Machine-learning estimates, not calculations

When a lanthanum monotelluride (100) (Fm-3m)/magnesium chloride (0001) (P-3m1) junction is calculated with ML-r2SCAN+rVV10 (remark: this method failed a lab check: work of separation), the work of separation is 0.23 J/m². When Rh(111) on KMgF3(110) (cubic perovskite structure) is calculated with ML-r2SCAN+rVV10 (remark: this method failed a lab check: a work of adhesion's change between two substrates), the work of separation is 0.54 J/m².